Machine-learned estimates follow: all values approximate what the named method would give, and none is a calculation or measurement. Some random noise has been added.

For the bulk-to-interface transfer energy (dopant energy at the best interface site minus that in the semiconductor) of one Zn atom in place of a host Si atom at the boundary between Si(110) and a film of V3Si (remark: an idealized interface), estimated r2SCAN yields -2.2 eV.
Method: estimated r2SCAN; property: dopant segregation energy (best interface site relative to the semiconductor interior, negative if the interface is preferred); structure: an interface between ZrSi (FeB type) and Ge(110) containing an extra Ta atom between lattice sites (remark: an idealized interface); value: -3.4 eV.
This section concerns Be substituting for Si at the plane of contact between Zr5Ge3 and Si(110) (remark: an idealized interface), whose segregation energy per atom (most stable interface position minus a position inside the semiconductor) in estimated r2SCAN is about -2.20 eV.
This section concerns an extra Au atom between lattice sites at the interface of ScSi on Ge(110) (remark: an idealized interface), whose segregation energy in estimated r2SCAN is about -2.7 eV.
For the amorphous HfO2/Si(001) interface with B at an interstitial site (remark: an idealized interface; a learned potential made the glass), we find the estimated r2SCAN segregation energy (best interface site versus semiconductor bulk, negative values favour pile-up) to be -2.4 eV.
At the estimated r2SCAN level, the segregation energy (negative when the best interface site is more stable than a site inside the semiconductor) for Sn substituting for Ge in the interfacial region of RhGe/Ge(001) (remark: an idealized interface) is -0.4 eV.
Applied to As on the Si sublattice at an interface site in the ZrMo2/Si(110) stack (remark: an idealized interface), estimated r2SCAN gives the interfacial segregation energy as -1.07 eV.
Method: estimated r2SCAN; property: best-site segregation energy; structure: an interstitial Cl atom at an interface site in the PtGe (MnP type)/Si(111) stack (remark: an idealized interface); value: -2.66 eV.
This section concerns S on the Ge sublattice at the buried interface of GdSi-covered Ge(110) (remark: an idealized interface), whose interface segregation energy (referenced to the dopant inside the semiconductor, negative if the best interface site attracts it) in estimated r2SCAN is -4.82 eV.
If you need the segregation energy per dopant atom for the Mo_i defect located at the Si(001)/PdAs2 (relaxed from COD 9012346) boundary (remark: an idealized interface), estimated r2SCAN gives about -1.5 eV.
For the interface segregation energy for one Ge atom in place of a host Si atom at the interface that Si(111) forms with ScPt3 (relaxed from COD 1523300) (remark: an idealized interface), the estimated r2SCAN value is about 0.1 eV.
What does estimated r2SCAN give for the best-site segregation energy (interface minus semiconductor interior) of the S_Si substitutional defect where EuSi2 meets SiGe(001) (remark: an idealized interface)? -1.7 eV.
Q: What is the estimated r2SCAN best-site segregation energy for an extra Ta atom between lattice sites at the interface between ZrGe2 and SiGe(001) (remark: an idealized interface)? A: about -1.7 eV.
Estimated r2SCAN predicts the minimum segregation energy (interface minus semiconductor interior, at the most favourable site) for the P_Ge substitutional defect located at the Ge(110)/Nb3Ge boundary (remark: an idealized interface) to be -2.1 eV.
Checked the estimated r2SCAN segregation energy per atom (most stable interface position minus a position inside the semiconductor) for an interface between Mo and Si(001) containing the Ag_i defect (remark: an idealized interface) and got -1.9 eV.
Note that the estimated r2SCAN bulk-to-interface transfer energy (dopant energy at the best interface site minus that in the semiconductor) for one Na atom in an interstitial position at the plane of contact between Ca5Ge3 and Si(001) (remark: an idealized interface) is -1.29 eV.
Density functional theory with estimated r2SCAN puts the dopant segregation energy (best interface site relative to the semiconductor interior, negative if the interface is preferred) for In at a site normally held by Si sitting between the CaSi film and the Si(110) surface (remark: an idealized interface) at -0.5 eV.
With the estimated r2SCAN functional, the segregation energy for an extra Ag atom between lattice sites placed at the PdGe-on-Ge(111) interface (remark: an idealized interface) works out to about -2.3 eV.
